Estimated by a model fitted to DFT

1. Ce (111)/Hf-ended HfB<sub>2</sub> (0001): surrogate r2SCAN+rVV10 (remark: this method has passed no lab check, and failed one on pairs that react) interfacial cleavage energy 3.1 J m-2
2. antiperovskite Ti<sub>3</sub>AlN (110)/pyrochlore Bi<sub>2</sub>Ru<sub>2</sub>O<sub>7</sub> (110) interface: surrogate r2SCAN+rVV10 work of separation (WoS) 5.65 J m-2
3. monoclinic NbTe<sub>2</sub> (20-1)/fcc Pd (110) interface: surrogate r2SCAN+rVV10 work of separation (WoS) 1.86 J m-2
4. Im-3m W(100) on P-3m1 AgScSe2(10-10): surrogate r2SCAN+rVV10 (remark: this method failed a lab check: work of separation) work of separation (WoS) 2.64 J m-2
5. Pm-3m NiAl(110) on C2/m NbTe2(20-1): surrogate r2SCAN+rVV10 work of separation (WoS) 0.96 J m-2
6. TaN (10-11) (P-6m2)/rhombohedral ZrCl<sub>2</sub> (0001) interface: surrogate r2SCAN+rVV10 (remark: this method failed a lab check: work of separation) work of separation (WoS) 0.49 J m-2
7. cubic TaC (100)/hexagonal WS<sub>2</sub> (0001) interface: surrogate r2SCAN+rVV10 (remark: this method failed a lab check: work of separation) work of separation (WoS) 0.61 J m-2
8. Pnma BaBr2(001) on Pnma ThS2(001): surrogate r2SCAN+rVV10 work of separation (WoS) 0.58 J m-2
9. tetragonal WSi<sub>2</sub> (001)/hexagonal TlInS<sub>2</sub> (0001) interface: surrogate r2SCAN+rVV10 (remark: this method failed a lab check: work of separation) work of separation (WoS) 0.53 J m-2
10. monoclinic Gd<sub>3</sub>BiO<sub>3</sub> (20-1)/rhombohedral RbErO<sub>2</sub> (0001) interface: surrogate r2SCAN+rVV10 work of separation (WoS) 0.54 J m-2
11. P63/mmc Ru(10-11) on Fm-3m VH2(110): surrogate r2SCAN+rVV10 work of separation (WoS) 3.96 J m-2
12. tetragonal BaNb<sub>4</sub>O<sub>6</sub> (001)/monoclinic ZrSe<sub>3</sub> (001) interface: surrogate r2SCAN+rVV10 (remark: this method failed a lab check: work of separation) work of separation (WoS) 1.04 J m-2
13. I4/mmm In(101) on Pm-3m LaSn3(100): surrogate r2SCAN+rVV10 work of separation (WoS) 1.25 J m-2
14. C15 YNi<sub>2</sub> (100)/cubic Nb<sub>3</sub>Al<sub>2</sub>C (100) interface: surrogate r2SCAN+rVV10 work of separation (WoS) 3.82 J m-2
15. 1T-PtTe<sub>2</sub> (0001)/hexagonal NbB<sub>2</sub> (0001) interface: surrogate r2SCAN+rVV10 work of separation (WoS) 2.33 J m-2
16. hexagonal Mo<sub>2</sub>GaC (0001)/orthorhombic GeSe (001) interface: surrogate r2SCAN+rVV10 (remark: this method failed a lab check: work of separation) work of separation (WoS) 2.86 J m-2